Compound, Space group, Case, Functional, Result
rhombohedral NaAgSc2Se4, R-3m, -, ML-DFT (r2SCAN), "Tr(κ_L)/3 of the isotopically pure material at 300 K (BTE, r2SCAN functional) 1.40 W/(m·K)"
triclinic LaYSc2Ag4O8, P-1, -, ML-r2SCAN+rVV10, "Tr(κ_L)/3 of the isotopically pure material at 300 K (BTE, r2SCAN functional) 4.5 W/(m·K)"
monoclinic Rb2As5, C2/m, 300 K, ML-r2SCAN+rVV10, lattice contribution to thermal conductivity in the isotopically pure limit 0.75 W/(m·K)
monoclinic Sr4BiO7, P21, 300 K, ML-DFT (r2SCAN), lattice contribution to thermal conductivity in the isotopically pure limit 1.51 W/(m·K)